A fitted model's guesses for known or invented materials (not simulated directly)

Tl9AuS (space group Cmmm), (061) surface / ML-r2SCAN / γ_surf 0.23 J/m^2
Tb(HCO2)3 (space group R3m), (0001) surface, from the bulk band edges / ML-HSE06 (remark: 4f levels left out) / ionization potential 7.36 eV
Sr2Si3Ag4Rh3Au21 (space group No. 51) / ML-r²SCAN+D4 / predicted energy gap 0.00 eV
film of W(110) on zabuyelite-type Li2CO3(001) / ML-r²SCAN+rVV10 with HSE06 band edges / electron injection barrier 3.71 eV